Values estimated by a neural network for known or invented materials (not calculations):

an ML model of a dielectric-dependent hybrid with spin–orbit coupling gives the β-Al<sub>1.5</sub>Ga<sub>0.5</sub>O<sub>3</sub>/β-Al<sub>1.25</sub>Ga<sub>0.75</sub>O<sub>3</sub> heterojunction, (001) orientation, at the in-plane lattice constant of β-Al<sub>0.75</sub>Ga<sub>1.25</sub>O<sub>3</sub> (remark: this method failed a lab check) a conduction band lineup (β-Al<sub>1.25</sub>Ga<sub>0.75</sub>O<sub>3</sub> measured from β-Al<sub>1.5</sub>Ga<sub>0.5</sub>O<sub>3</sub>) of -0.18 eV.

ML-r2SCAN meta-GGA gives rhombohedral Sb3 Sn4 [R-3m, #166] a bulk resistivity at room temperature of 19.7 μΩ·cm.

ML-r2SCAN meta-GGA gives hexagonal ordered W<sub>0.75</sub>Mo<sub>0.25</sub>Se<sub>2</sub> [P-6m2, #187] an electronic contribution to the dielectric constant of 12.1.

ML-r2SCAN+U predicts that trigonal As2 Ba1 Ni1 O7 [P3m1, #156] has a G-modulus of 36.5 GPa.